At the ML-r²SCAN shifted to the HSE06 gap + spin-orbit coupling level, TlAgSeBr6 (space group P-1) shows an estimated offset of the absorption onset above the band gap of 0.14 eV.
According to ML-r2SCAN meta-GGA, RbVF₆ (space group Pmn2₁) has a V/N of 16 Å3/atom.
According to ML-r2SCAN meta-GGA, CaTi4GaGe2 (space group I4/m) has a C66 of 64 GPa.
According to ML-r²SCAN+rVV10, the (010) surface of Ra3TaAs3O (space group Pnma) has an ESS − EV (filled surface states) of 0.14 eV.
At the ML-r2SCAN meta-GGA level, BaSrAl4Ge4 (space group Pnma) shows a hyperbolic bandwidth of 0.00 eV.
At the ML-r²SCAN+rVV10 and r²SCAN level, MgCd2Sn4Se2S5 (space group R3m) shows an electron polaron binding energy of 24 meV.
At the ML-HSE06 + spin-orbit coupling level, an AlSb₀.₄₃₇₅As₀.₅₆₂₅/AlSb heterostructure (substrate: GaSb(001)) shows an estimated bandgap of AlAs₀.₅₆₂₅Sb₀.₄₃₇₅ of 1.2 eV.
According to ML-r2SCAN meta-GGA, Zn6Ga6Au (space group Pmm2) has an interband imaginary permittivity ε″ at 1.5 eV of 50.